Values estimated by a neural network for real and hypothetical materials (not calculations).

Calculations on the (11-20) surface of LiBa3H (space group P63/mmc) with ML-r²SCAN+rVV10 yield an E_vac − E_F of 2.48 eV.